Surrogate-model predictions

When a film of orthorhombic ZrPtGe(001) on bcc Mo(110) is calculated with surrogate r²SCAN+rVV10, the W_sep is 4.1 J m⁻².

We ran surrogate r²SCAN+rVV10 on a film of kagome CoSn(20-21) on cubic AuZn(110) and found that its W_sep is 2 J m⁻².